A fitted model's guesses for materials that may not exist.

Within ML-r2SCAN, orthorhombic MnMg<sub>2</sub> in Cmcm, no. 63 is found to have an optical reflectivity R at 450 nm of 65.2 %.
Within ML-r2SCAN, Zn3Zr in Pm-3m is found to have an optical reflectivity R at 450 nm of 44.0 %.
tetragonal PtRh<sub>5</sub>SbSr<sub>2</sub> in P4/mmm, no. 123 was studied in ML-r2SCAN, where its optical reflectivity R at 450 nm equals 52.0 %.
Within ML-r2SCAN, AlLaMnZn in F-43m is found to have an optical reflectivity R at 450 nm of 54.3 %.
tetragonal Ti<sub>5</sub>MnPt<sub>2</sub> in I4/mmm, no. 139 was studied in ML-r2SCAN, where its optical reflectivity R at 450 nm equals 53.4 %.
orthorhombic RhSnGa in Pnma, no. 62 was studied in ML-r2SCAN, where its optical reflectivity R at 450 nm equals 47.4 %.
Within ML-r2SCAN, Au12Cu3Al in P4/mmm is found to have an optical reflectivity R at 450 nm of 46.9 %.
Hf5Tl3Se in P63/mcm was studied in ML-r2SCAN, where its optical reflectivity R at 450 nm equals 46.7 %.
Within ML-r2SCAN, monoclinic CaTi<sub>3</sub>Al<sub>2</sub>Zn<sub>9</sub> in Pm, no. 6 is found to have an optical reflectivity R at 450 nm of 49.8 %.
Within ML-r2SCAN, GaNi3SbPd3Pt6 in I-4m2 is found to have an optical reflectivity R at 450 nm of 59.7 %.
orthorhombic Y<sub>3</sub>Se<sub>2</sub>S in Imma, no. 74 was studied in ML-r²SCAN+rVV10, where its optical reflectivity R at 450 nm equals 24.4 %.
tetragonal La<sub>2</sub>MgPt<sub>3</sub>Ga<sub>4</sub> in P-4m2, no. 115 was studied in ML-r2SCAN, where its optical reflectivity R at 450 nm equals 44.3 %.
Within ML-r2SCAN, monoclinic Nd<sub>2</sub>Au<sub>2</sub>Al<sub>3</sub> in C2/m, no. 12 is found to have an optical reflectivity R at 450 nm of 51.7 %.
Within ML-r2SCAN, Ca3Rh2Sn7 in R-3m is found to have an optical reflectivity R at 450 nm of 51.3 %.
Within ML-r2SCAN, tetragonal Sc<sub>5</sub>Ir<sub>4</sub>Rb in P4/mmm, no. 123 is found to have an optical reflectivity R at 450 nm of 32.6 %.
tetragonal Sc<sub>5</sub>As<sub>4</sub>F in P4<sub>2</sub>/mmc, no. 131 was studied in ML-r²SCAN+rVV10, where its optical reflectivity R at 450 nm equals 38.2 %.